Neural-network predictions for possibly hypothetical materials.

MnAs<sub>2</sub>H<sub>34</sub>C<sub>31</sub>S<sub>2</sub>O<sub>8</sub> (P-1, No. 2) by ML-r²SCAN+rVV10 → hydrostatic pressure coefficient of the energy gap -112 meV/GPa